formula & symmetry & case & method & Em [eV] \\
\hline
tin(II) telluride & Pnma, No. 62 & interstitial Sn (Sn_i) diffusion, ion charge: 2, path: the easiest & ML-r²SCAN+rVV10 on a learned potential's paths & 0.2 \\
AgCuB2Se4 & P2221, No. 17 & Va_B migration, ion charge: 2, path: the easiest & ML-r²SCAN on a learned potential's paths & 1.2 \\
Sc3BiTe & P4/nmm, No. 129 & Va_Te migration, ion charge: -2, path: the easiest & ML-HSE06 on a learned potential's paths & 1.8 \\
CsY2CuS4 & P-1, No. 2 & interstitial Cs (Cs_i) diffusion, ion charge: 2, path: the easiest & ML-HSE06 on a learned potential's paths & 0.5 \\
Zn3Ta2O8 & C2/c, No. 15 & Va_O migration, ion charge: -2, path: the easiest & ML-r²SCAN on a learned potential's paths & 0.9 \\
Be2SnO4 & I4/mmm & O migration by the vacancy mechanism, charge: -2, path: the easiest & ML-HSE06 on a learned potential's paths & 1.2 \\
Ca2OS & I-42d, No. 122 & Va_O migration, ion charge: -2, path: the easiest & ML-r²SCAN on a learned potential's paths & 1.4 \\
ZnV2S5 & Cmcm, No. 63 & Va_Zn migration, ion charge: 2, path: the easiest & ML-r²SCAN+U on a learned potential's paths & 0.9 \\
AcCuIO6 & C2, No. 5 & Va_Ac migration, ion charge: 3, path: the easiest & ML-r²SCAN on a learned potential's paths & 2.5 \\
Hf3Sn3MoO15 & I-4m2, No. 119 & interstitial O (O_i) diffusion, path: the easiest & ML-r²SCAN on a learned potential's paths & 1.4 \\
CH3N2ORb & Pbca, No. 61 & Va_N migration, ion charge: 2, path: the easiest & ML-HSE06 on a learned potential's paths & 1.0 \\
Ga8BiAs7 & F-43m, No. 216 & interstitial Ga (Ga_i) diffusion, ion charge: 3, path: the easiest & ML-r²SCAN on a learned potential's paths & 0.8 \\
Ba3Ti2O7 & I4/mmm, No. 139 & Va_O migration, ion charge: -2, path: the easiest & ML-r²SCAN on a learned potential's paths & 0.7 \\
CN & F-43m & C migration by the vacancy mechanism, charge: 3, path: the easiest & ML-r²SCAN on a learned potential's paths & 3.4 \\
Sc8Te & I4/mmm, No. 139 & interstitial Te (Te_i) diffusion, path: the easiest & ML-r²SCAN on a learned potential's paths & 1.2 \\
ScNb2ZnIn5O14 & C2/m, No. 12 & Va_In migration, ion charge: 3, path: the easiest & ML-HSE06 on a learned potential's paths & 1.5 \\
Ga2Cu3SbS6 & P-4, No. 81 & Va_Cu migration, ion charge: 1, path: the easiest & ML-r²SCAN on a learned potential's paths & 0.8 \\
Ru2Te3O9 & I23, No. 197 & Va_O migration, path: the easiest & ML-r²SCAN on a learned potential's paths & 0.9 \\
BaAuGaSe3 & Pccn, No. 56 & Va_Se migration, ion charge: -2, path: the easiest & ML-HSE06 on a learned potential's paths & 0.7 \\
Ba3GeO & Pbcm, No. 57 & interstitial O (O_i) diffusion, path: the easiest & ML-r²SCAN on a learned potential's paths & 0.5 \\
Mo5Bi4 & P321, No. 150 & Va_Mo migration, path: the easiest & ML-r²SCAN on a learned potential's paths & 1.9 \\
BeAc2SnO6 & R3, No. 146 & Va_O migration, ion charge: -2, path: the easiest & ML-HSE06 on a learned potential's paths & 0.4 \\
Zn4Se3O & P-43m & Zn migration by the vacancy mechanism, charge: 2, path: the easiest & ML-HSE06 on a learned potential's paths & 0.8 \\
ordered Ga0.75Al0.25N & Cm, No. 8 & Va_N migration, ion charge: -3, path: the easiest & ML-HSE06 on a learned potential's paths & 2.7 \\
AlSb & F-43m & Al migration by the interstitial mechanism, charge: 3, path: the easiest & ML-r²SCAN+rVV10 on a learned potential's paths & 0.8 \\
Ni7SbTe & P4mm & Sb migration by the vacancy mechanism, path: the easiest & ML-r²SCAN+rVV10 on a learned potential's paths & 1.6 \\
LiVSi2O6 & C2/c, No. 15 & interstitial Li (Li_i) diffusion, ion charge: 1, path: the easiest & ML-r²SCAN+U on a learned potential's paths & 0.6 \\
Ba2Ca6UMn3As9 & P23, No. 195 & Va_Ca migration, ion charge: 2, path: the easiest & ML-HSE06 on a learned potential's paths & 1.0 \\
Ba2MgPt4Ge4 & Cmcm, No. 63 & interstitial Ge (Ge_i) diffusion, path: the easiest & ML-r²SCAN on a learned potential's paths & 0.4 \\
Rb2NaCoCl6 & Immm, No. 71 & interstitial Na (Na_i) diffusion, ion charge: 1, path: the easiest & ML-r²SCAN+U+rVV10 on a learned potential's paths & 0.4 \\
Ca3MgSe4 & Pmm2 & Ca migration by the vacancy mechanism, charge: 2, path: the easiest & ML-HSE06 on a learned potential's paths & 1.0 \\
PrY3O6 & Ia-3, No. 206 & interstitial Pr (Pr_i) diffusion, ion charge: 3, path: the easiest & ML-HSE06 on a learned potential's paths & 1.1 \\